A fitted model's guesses for materials that may not exist:

Compound  Space group  System  Method  Result
Ir5Zn2GeB2  P4/mbm  -  ML-r2SCAN  states at Fermi level with spin-orbit coupling 0.143 per eV per atom
KScP  Pnma, #62  -  ML-r2SCAN  resistivity times mean free path along best axis 35.1 ×10⁻¹⁶ Ω m²
CaLu2O4  Fd-3m  at 300 K  ML-r2SCAN  frequency below which heat is carried (90%) 113 cm-1
Ta2Fe4ZnSn  P4/mmm  -  ML-r2SCAN+rVV10  magnetisation 0.000 T
Co3VScSi  I-4m2, #119  -  ML-r2SCAN  elastic constant (C44) 73.7 GPa
Be3ZnRbF9  P-6c2, #188  -  ML-r2SCAN  electron mass (in the ab plane) 0.67 m_e
HfNi3La4  P4/mmm, #123  -  ML-r2SCAN  lowest plasmon 11.4 eV
NiMg2O4  Imma, #74  -  ML-r2SCAN+U  widest phonon gap 0 cm-1
Al3CuSr4  Pmm2, #25  -  ML-r2SCAN  resistivity times mean free path 24.1 ×10⁻¹⁶ Ω m²
Na4ThLaP4  P4/mmm, #123  -  ML-r2SCAN  Debye temperature 315 K
Ir3GaAl5Mn12Ta15  Pnma, #62  -  ML-r2SCAN  elastic constant (C66) 117.9 GPa
In6ZrZn  P4/mmm, #123  -  ML-r2SCAN  interband ε2 (0.75 eV) 80